Learned estimates of DFT results for possibly hypothetical materials.

Calculations on orthorhombic Ir2ScSi4 (Pnma, #62) with ML-r2SCAN yield a shear modulus of 87 GPa.
With ML-r2SCAN, we obtain for monoclinic F4O3TaV (Cc, #9) a shear modulus of 23.2 GPa.
Calculations on orthorhombic Al3Ca4NaO9 (Ama2, #40) with ML-r2SCAN yield a shear modulus of 61 GPa.
With ML-r2SCAN, we obtain for orthorhombic AlCa2CuO5 (Ima2, #46) a shear modulus of 72 GPa.